Ti<sub>2</sub>Pd<sub>2</sub>Cu<sub>3</sub>(010) slab (C2/m, #12) by ML-r²SCAN → work function φ 4.5 eV
Ni<sub>2</sub>La<sub>2</sub>Pd<sub>3</sub>(112) slab (Cmcm, #63) by ML-r²SCAN → work function φ 3.2 eV